- Nd10 S19 (space group P4₂/n, no. 86), F-on-S substitution: ML-HSE06 (remark: further charges may be stable; 4f levels left out) ε(+/0) − E_v 1.19 eV